Surrogate-model predictions

Calculations on orthorhombic Pt2Ge3(001) deposited on cubic Ta(100) with ML-r²SCAN+rVV10 yield a work of separation of 4.07 J/m².
Calculations on the RuAl(110)–thortveitite-type Sc2Si2O7(110) interface with ML-r²SCAN+rVV10 (remark: this method failed a lab check: a work of adhesion's change between two substrates) yield a work of separation of 1.1 J/m².